These calculated values have been blurred a little, so none is exact

| crystal | symmetry | system | functional | remark | result |
|---|---|---|---|---|---|
| α-Al2O3 | - | nearest-neighbour configuration of substitutional Si on the Al site and a single H interstitial | approximate HSE06 | - | energy lowering upon pairing, Si_Al(0) + H_i(-1) → Si_Al–H_i(-1) 1.68 eV |
| HfO2 | Pca21 | complex of C in place of one O atom and a C atom occupying an O site | approximate HSE06 | a level of C_O–C_O may be missing | binding energy at E_F = mid-gap 5.96 eV |
| 4H-SiC | - | extra, interstitial C atom next to a C_i interstitial | approximate HSE06 | - | binding energy (positive if they attract) (C_i(+1) + C_i(+1) → C_i–C_i(+2)) 3.52 eV |